Tl2Si2O5 [Fm-3m, no. 225], (311) slab
functional: ML-r²SCAN
ionization potential: 5.61 eV

BeTaBaBO6 [P-1, no. 2], (10-1) slab
functional: ML-r²SCAN
ionization potential: 6.10 eV

Gd3LaSb12O36 [Cm, no. 8], (11-1) slab
functional: ML-r²SCAN
ionization potential: 6.64 eV

Mg3Se2S [Cmc21, no. 36], (100) slab
functional: ML-r²SCAN+rVV10
ionization potential: 6.71 eV

ZrSnO3 [Pnma], (001) surface
functional: ML-r²SCAN+rVV10
ionization potential: 5.36 eV

aluminum vanadium oxide AlVO4 [P21/c, no. 14], (110) slab
functional: ML-r²SCAN
ionization potential: 8.38 eV

LiZnSiO4H [P21, no. 4], (001) slab
functional: ML-r²SCAN+D4
ionization potential: 6.85 eV

sodium yttrium telluride NaYTe2 [R-3m, no. 166], (0001) slab
functional: ML-r²SCAN
ionization potential: 3.31 eV

calcium cadmium oxide CaCdO2 [P4/mmm, no. 123], (110) slab
functional: ML-r²SCAN
ionization potential: 4.19 eV

Tl(OH)F2·H2O [Cm], (11-2) surface
functional: ML-r²SCAN+rVV10
ionization potential: 7.86 eV

Cd2MgSe2Te [Imm2, no. 44], (100) slab
functional: ML-r²SCAN+rVV10
ionization potential: 6.01 eV

Ba3Sc2P4 [I41/acd], (001) surface
functional: ML-r²SCAN+rVV10
ionization potential: 3.24 eV

K2PdBr4 [P4/mmm], (111) surface
functional: ML-r²SCAN+rVV10
ionization potential: 6.14 eV

Mg2As2Te2S3 [P-3m1, no. 164], (0001) slab
functional: ML-r²SCAN+rVV10
ionization potential: 5.44 eV

scandium hafnium oxide Sc2Hf2O7 [Fd-3m, no. 227], (100) slab
functional: ML-r²SCAN+rVV10
ionization potential: 6.03 eV

cesium copper oxide Cs3CuO3 [P-1, no. 2], (-311) slab
functional: ML-r²SCAN
ionization potential: 2.41 eV